Estimated by a model fitted to DFT

crystal  theory  remark  work of separation [J m-2]
I4/mmm TiH2(112)/F-43m BN(110) junction  surrogate r2SCAN+rVV10  this method failed a lab check: work of separation  1.46